Estimates for ideal, clean interfaces

Zr (10-10) (P63/mmc) on Y4C5 (110) (Pbam)
functional: ML-r2SCAN+rVV10
work of separation: 2.74 J/m²